Task: estimate the ML-r2SCAN result for SrGaSi in P63/mmc, no. 194.
Answer: stiffness coefficient c33 92 GPa

Task: estimate the ML-r2SCAN result for CrNiGe2 in P21, no. 4.
Answer: stiffness coefficient c33 197 GPa

Q: What does ML-r²SCAN+rVV10 give for Cd2SnGeAs4 in I-42m, no. 121?
A: The stiffness coefficient c33 is 83 GPa.

Task: estimate the ML-r2SCAN result for Y3Hf3P12Pd40 in C2221.
Answer: stiffness coefficient c33 233 GPa